| Crystal | Method | Remark | Result |
|---|---|---|---|
| AlGaN (6.25% Al)/In0.1875Al0.25Ga0.5625N heterostructure on AlN(0001) | ML-HSE06+SOC | this method failed a lab check | VBM of Al0.0625Ga0.9375N relative to In0.1875Al0.25Ga0.5625N -0.13 eV |
| AlGaN (18.75% Al)/InGaN (37.5% In) heterostructure on AlN(0001) | ML-HSE06+SOC | this method failed a lab check | VBM of Al0.1875Ga0.8125N relative to In0.375Ga0.625N -0.65 eV |
| InPSb (18.75% Sb)/MgSSe (31.25% Se) heterostructure on InP(001) | ML-HSE06+SOC | this method failed a lab check | VBM of InP0.8125Sb0.1875 relative to MgS0.6875Se0.3125 2.01 eV |
| Ge/SiGe (46.875% Ge) heterostructure on GaAs(001) | ML-HSE06+SOC | this method failed a lab check | VBM of Ge relative to Si0.53125Ge0.46875 0.37 eV |
| InPSb (31.25% Sb)/AlGaSb (6.25% Al) heterostructure on GaSb(001) | ML-HSE06+SOC | this method failed a lab check | VBM of InP0.6875Sb0.3125 relative to Al0.0625Ga0.9375Sb -0.42 eV |
| In0.875Al0.125P/In0.375Al0.125Ga0.5As on InP(001) | ML-HSE06+SOC | this method failed a lab check | VBM of In0.875Al0.125P relative to In0.375Al0.125Ga0.5As -0.45 eV |
| AlAs0.5625Sb0.4375/InAs0.625P0.375 on InP(001) | ML-HSE06+SOC | this method failed a lab check | VBM of AlAs0.5625Sb0.4375 relative to InAs0.625P0.375 -0.01 eV |
| SiGe (46.875% Ge)/SiGe (12.5% Ge) heterostructure on Si0.75Ge0.25(001) | ML-HSE06+SOC | this method failed a lab check | VBM of Si0.53125Ge0.46875 relative to Si0.875Ge0.125 0.30 eV |
| In0.625Ga0.375As0.875P0.125/In0.5Al0.5As0.5Sb0.5 on GaAs(110) | ML-HSE06+SOC | this method failed a lab check | VBM of In0.625Ga0.375As0.875P0.125 relative to In0.5Al0.5As0.5Sb0.5 -0.43 eV |
| InGaSb (68.75% In)/InSb heterostructure on In0.5Al0.5Sb(001) | ML-HSE06+SOC | this method failed a lab check | VBM of In0.6875Ga0.3125Sb relative to InSb -0.09 eV |
| ZnS0.375Te0.625/Hg0.5625Cd0.4375S on In0.125Al0.875As(001) | ML-HSE06+SOC | this method failed a lab check | VBM of ZnS0.375Te0.625 relative to Hg0.5625Cd0.4375S 0.75 eV |
| InAlAs (50% In)/In0.1875Al0.8125As0.875Sb0.125 heterostructure on GaAs0.5Sb0.5(001) | ML-HSE06+SOC | this method failed a lab check | VBM of In0.5Al0.5As relative to In0.1875Al0.8125As0.875Sb0.125 -0.06 eV |
| SiGe (90.625% Ge)/Zn0.6875Cd0.3125Se0.5625Te0.4375 heterostructure on InP(110) | ML-HSE06+SOC | this method failed a lab check | VBM of Si0.09375Ge0.90625 relative to Zn0.6875Cd0.3125Se0.5625Te0.4375 0.99 eV |
| In0.875Ga0.125As0.5625Sb0.4375/MgTe heterostructure on GaSb(110) | ML-HSE06+SOC | this method failed a lab check | VBM of In0.875Ga0.125As0.5625Sb0.4375 relative to MgTe 1.15 eV |
| InGaAs (18.75% In)/In0.6875Al0.25Ga0.0625As0.9375P0.0625 heterostructure on InP(001) | ML-HSE06+SOC | this method failed a lab check | VBM of In0.1875Ga0.8125As relative to In0.6875Al0.25Ga0.0625As0.9375P0.0625 0.22 eV |
| Si0.625Ge0.34375Sn0.03125/Si0.6875Ge0.3125 on Si0.6875Ge0.3125(001) | ML-HSE06+SOC | this method failed a lab check | VBM of Si0.625Ge0.34375Sn0.03125 relative to Si0.6875Ge0.3125 0.14 eV |
| In0.9375Ga0.0625As0.9375Sb0.0625/InGaAs (75% In) heterostructure on GaAs(001) | ML-HSE06+SOC | this method failed a lab check | VBM of In0.9375Ga0.0625As0.9375Sb0.0625 relative to In0.75Ga0.25As 0.17 eV |
| Al0.25Ga0.75As/Zn0.0625Mg0.9375S on Al0.4375Ga0.5625As(001) | ML-HSE06+SOC | this method failed a lab check | VBM of Al0.25Ga0.75As relative to Zn0.0625Mg0.9375S 2.37 eV |
| InAlAs (50% In)/Al0.25Ga0.75As0.375P0.625 heterostructure on GaAs(001) | ML-HSE06+SOC | this method failed a lab check | VBM of In0.5Al0.5As relative to Al0.25Ga0.75As0.375P0.625 0.20 eV |
| InGaAs (56.25% In)/HgCdS (6.25% Hg) heterostructure on In0.375Al0.625As(110) | ML-HSE06+SOC | this method failed a lab check | VBM of In0.5625Ga0.4375As relative to Hg0.0625Cd0.9375S 1.37 eV |
| CdMgTe (37.5% Cd)/ZnCdTe (50% Zn) heterostructure on GaSb(110) | ML-HSE06+SOC | this method failed a lab check | VBM of Cd0.375Mg0.625Te relative to Zn0.5Cd0.5Te -0.37 eV |
| ZnSe/In0.4375Al0.375Ga0.1875As heterostructure on In0.25Ga0.75As(110) | ML-HSE06+SOC | this method failed a lab check | VBM of ZnSe relative to In0.4375Al0.375Ga0.1875As -0.83 eV |
| In0.3125Al0.6875P/Al0.625Ga0.375As0.5P0.5 on Al0.375Ga0.625P(001) | ML-HSE06+SOC | this method failed a lab check | VBM of In0.3125Al0.6875P relative to Al0.625Ga0.375As0.5P0.5 -0.27 eV |
| SiGe (81.25% Ge)/InGaAs (18.75% In) heterostructure on Ge0.9Sn0.1(001) | ML-HSE06+SOC | this method failed a lab check | VBM of Si0.1875Ge0.8125 relative to In0.1875Ga0.8125As 0.44 eV |
| Al0.0625Ga0.9375As0.5625Sb0.4375/ZnMgSe (37.5% Zn) heterostructure on InP(110) | ML-HSE06+SOC | this method failed a lab check | VBM of Al0.0625Ga0.9375As0.5625Sb0.4375 relative to Zn0.375Mg0.625Se 1.91 eV |
| In0.1875Al0.625Ga0.1875As/AlGaP (68.75% Al) heterostructure on GaAs0.75Sb0.25(110) | ML-HSE06+SOC | this method failed a lab check | VBM of In0.1875Al0.625Ga0.1875As relative to Al0.6875Ga0.3125P 0.29 eV |
| AlP0.875Sb0.125/In0.375Al0.625P on Al0.375Ga0.625P(110) | ML-HSE06+SOC | this method failed a lab check | VBM of AlP0.875Sb0.125 relative to In0.375Al0.625P 0.18 eV |
| ZnCdS (25% Zn)/SiGe (25% Ge) heterostructure on Si0.96875Ge0.03125(001) | ML-HSE06+SOC | this method failed a lab check | VBM of Zn0.25Cd0.75S relative to Si0.75Ge0.25 -1.25 eV |
| AlAsSb (93.75% Sb)/InAlP (50% In) heterostructure on GaAs(001) | ML-HSE06+SOC | this method failed a lab check | VBM of AlAs0.0625Sb0.9375 relative to In0.5Al0.5P 1.41 eV |
| In0.5Ga0.5As0.25P0.75/AlAsSb (75% Sb) heterostructure on GaAs(110) | ML-HSE06+SOC | this method failed a lab check | VBM of In0.5Ga0.5As0.25P0.75 relative to AlAs0.25Sb0.75 -0.80 eV |
| MgTe/InSb heterostructure on In0.625Al0.375Sb(001) | ML-HSE06+SOC | this method failed a lab check | VBM of MgTe relative to InSb -1.57 eV |
| Hg0.6875Zn0.3125S0.375Te0.625/CdS0.6875Te0.3125 on InP(001) | ML-HSE06+SOC | this method failed a lab check | VBM of Hg0.6875Zn0.3125S0.375Te0.625 relative to CdS0.6875Te0.3125 0.55 eV |